## SiPt₅Zn₄ [P4/mmm, #123]
ML-r2SCAN meta-GGA results
Poisson ratio (ν): 0.349

## YTeAu₂Ir [Imm2, #44]
ML-r2SCAN meta-GGA results
elastic tensor component C44: 20.9 GPa

## junction between Al₀.₂₅Ga₀.₇₅As and In₀.₄₃₇₅Al₀.₅Ga₀.₀₆₂₅As₀.₆₈₇₅P₀.₃₁₂₅ on GaAs₀.₇₅P₀.₂₅(001)
ML-HSE06 + SOC results
predicted band gap Eg of the first layer: 1.69 eV

## SnO₂-ZrO₂-In₂O₃ glass (molar ratio 46.2:46.2:7.5)
ML-r²SCAN with HSE06's shift results
remark: a learned potential made the glass; this method failed a lab check
index of refraction (n) for 633 nm light: 2.096

## InBiS2 [R-3m]
ML-r²SCAN+rVV10 results
density of states at the Fermi level with spin-orbit coupling: 0.111 per eV per atom

## NiSb₂ [Cmmm, #65]
ML-r2SCAN meta-GGA results
Debye characteristic temperature: 274 K

## SrZn₅Se₆ [C2/m, #12]
ML-r²SCAN and r²SCAN+rVV10 results
n: 2.60

## Li₆TaVS₈ [P4̄3m, #215]
ML-r²SCAN+rVV10 and r²SCAN results
IR intensity of the most intense mode: 2063 km/mol

## Cu₈TeS₅ [F4̄3m, #216]
ML-r2SCAN meta-GGA results
bulk/shear modulus ratio: 3.36

## PtZn₃ [Pm3̄m, #221]
ML-r2SCAN meta-GGA results
zero-point energy correction: 24.8 meV per atom

## As2S3 [R-3m]
ML-optB86b-vdW results
predicted lowest direct bandgap: 0.69 eV

## ScPd₂RuAg₂ [P3̄m1, #164]
ML-r2SCAN meta-GGA results
elastic tensor component C13: 89 GPa

## Nb3InSn [Cmcm]
ML-r2SCAN meta-GGA results
550 nm reflectance: 51.7 %

## KVCrO₆ [Imma, #74]
ML-r²SCAN shifted to the HSE06 gap results
optical absorption edge at 1 μm⁻¹ (direct transitions only): 2.48 eV

## SrZn₂InGe [I4mm, #107]
ML-r2SCAN meta-GGA results
L* value: 77.5

## ZnCaRuO₄ [I4mm, #107]
ML-r2SCAN meta-GGA results
longitudinal wave speed cL: 6.80 km/s